These calculated values have been blurred a little, so none is exact

Calculations on the zinc–tellurium complex (Zn<sub>Si</sub>–Te<sub>Si</sub>) in silicon (Si) with approximate DFT-HSE06 yield an E<sub>b</sub> (Te<sub>Si</sub><sup>••</sup> + Zn<sub>Si</sub>′ → (Te<sub>Si</sub>–Zn<sub>Si</sub>)<sup>•</sup>, > 0 is attractive) of 1.79 eV.
Calculations on the strontium–calcium complex (Sr<sub>Hf</sub>–Ca<sub>Hf</sub>) in monoclinic hafnium oxide with approximate DFT-HSE06 (remark: the host may rearrange around Ca_Hf–Sr_Hf(-1); the host may rearrange around Ca_Hf(0)) yield an E<sub>b</sub> (Ca<sub>Hf</sub><sup>×</sup> + Sr<sub>Hf</sub>′ → (Ca<sub>Hf</sub>–Sr<sub>Hf</sub>)′, > 0 is attractive) of 1.44 eV.
Calculations on the vacancy–nitrogen complex (v<sub>O</sub>–N<sub>O</sub>) in IGZO (InGaZnO<sub>4</sub>) (space group P2/m) (ordered alloy) with approximate DFT-HSE06 (remark: N_O–v_O(+6) may not be converged; N_O(+4) may not be converged) yield an E<sub>b</sub> (N<sub>O</sub><sup>••••</sup> + v<sub>O</sub><sup>••</sup> → (N<sub>O</sub>–v<sub>O</sub>)<sup>••••••</sup>, > 0 is attractive) of -1.74 eV.
Calculations on C on N's site next to Mg on Ga's site in wurtzite GaN (space group P63mc) with approximate DFT-HSE06 yield an E<sub>b</sub> (C<sub>N</sub><sup>×</sup> + Mg<sub>Ga</sub>′ → (C<sub>N</sub>–Mg<sub>Ga</sub>)′, > 0 is attractive) of 0.79 eV.
Calculations on Cd on Ga's site next to a vacancy of Ga in zinc-blende GaP (space group F-43m) with approximate DFT-HSE06 (remark: Cd_Ga–v_Ga can rearrange into a lower defect; v_Ga can rearrange into a lower defect) yield an E<sub>b</sub> (Cd<sub>Ga</sub>′ + v<sub>Ga</sub>′′ → (Cd<sub>Ga</sub>–v<sub>Ga</sub>)′′′, > 0 is attractive) of -0.7 eV.
Calculations on the tin–indium complex (Sn<sub>Ge</sub>–In<sub>Ge</sub>) in germanium (Ge) with approximate DFT-HSE06 yield an E<sub>b</sub> (neutral defects, > 0 is attractive) of -0.64 eV.
With approximate DFT-HSE06, we obtain for La on Zr's site next to La on Zr's site in monoclinic ZrO2 (space group P21/c) (remark: the host may rearrange around La_Zr–La_Zr(0)) an E<sub>b</sub> (neutral defects, > 0 is attractive) of 0.54 eV.
Calculations on the tin–sulfur complex (Sn<sub>Ga</sub>–S<sub>O</sub>) in beta-gallium oxide (space group C2/m) with approximate DFT-HSE06 yield an E<sub>b</sub> (S<sub>O</sub><sup>••</sup> + Sn<sub>Ga</sub><sup>•</sup> → (S<sub>O</sub>–Sn<sub>Ga</sub>)<sup>•••</sup>, > 0 is attractive) of -1 eV.
With approximate DFT-HSE06, we obtain for the fluorine–fluorine complex (F<sub>i</sub>–F<sub>i</sub>) in 4H-silicon carbide (space group P6<sub>3</sub>mc) an E<sub>b</sub> (F<sub>i</sub>′ + F<sub>i</sub><sup>•</sup> → (F<sub>i</sub>–F<sub>i</sub>)<sup>×</sup>, > 0 is attractive) of 1.78 eV.
With approximate DFT-HSE06, we obtain for the beryllium–beryllium complex (Be<sub>B</sub>–Be<sub>B</sub>) in hexagonal boron nitride an E<sub>b</sub> (Be<sub>B</sub><sup>×</sup> + Be<sub>B</sub><sup>×</sup> → (Be<sub>B</sub>–Be<sub>B</sub>)<sup>×</sup>, > 0 is attractive) of 0.79 eV.
With approximate DFT-HSE06, we obtain for the vacancy–vacancy complex (v<sub>O</sub>–v<sub>O</sub>) in rhombohedral lanthanum aluminate (space group R-3c) an E<sub>b</sub> (v<sub>O</sub><sup>×</sup> + v<sub>O</sub><sup>×</sup> → (v<sub>O</sub>–v<sub>O</sub>)<sup>×</sup>, > 0 is attractive) of 0.4 eV.
Calculations on the vacancy–lanthanum complex (v<sub>Sr</sub>–La<sub>Sr</sub>) in tetragonal strontium titanate with approximate DFT-HSE06 (remark: sensitive to the host's soft mode; the perfect host can distort, which the reference lacks) yield an E<sub>b</sub> (Fermi level in the middle of the gap, > 0 is attractive) of -0.1 eV.
Calculations on the sulfur–arsenic complex (S<sub>O</sub>–As<sub>Si</sub>) in α-quartz silica (space group P3<sub>2</sub>21) with approximate DFT-HSE06 yield an E<sub>b</sub> (As<sub>Si</sub><sup>•</sup> + S<sub>O</sub><sup>×</sup> → (As<sub>Si</sub>–S<sub>O</sub>)<sup>•</sup>, > 0 is attractive) of 1.32 eV.
Calculations on Si on Al's site next to Zn on Al's site in alpha-Al2O3 (space group R-3c) with approximate DFT-HSE06 yield an E<sub>b</sub> (neutral defects, > 0 is attractive) of 7.79 eV.
With approximate DFT-HSE06, we obtain for the vacancy–vacancy complex (v<sub>O</sub>–v<sub>O</sub>) in magnesium oxide (MgO) an E<sub>b</sub> (neutral defects, > 0 is attractive) of 0.06 eV.
With approximate DFT-HSE06, we obtain for the lithium–indium complex (Li<sub>i</sub>–In<sub>Ga</sub>) in gallium arsenide (GaAs) an E<sub>b</sub> (Fermi level in the middle of the gap, > 0 is attractive) of 0.02 eV.
Calculations on F on O's site next to a vacancy of O in rutile TiO2 (space group P42/mnm) with approximate DFT-HSE06 (remark: sensitive to the host's soft mode) yield an E<sub>b</sub> (F<sub>O</sub><sup>×</sup> + v<sub>O</sub><sup>•</sup> → (F<sub>O</sub>–v<sub>O</sub>)<sup>•</sup>, > 0 is attractive) of 0.46 eV.